| formula | space group | functional | modulus of rigidity [GPa] |
|---|---|---|---|
| CaMg$_2$Se$_3$ | P3m1, No. 156 | ML-r2SCAN+rVV10 | 19.6 |
| ThB$_6$Ni$_7$Au$_3$SnBi$_3$ | R3, No. 146 | ML-r2SCAN meta-GGA | 39.1 |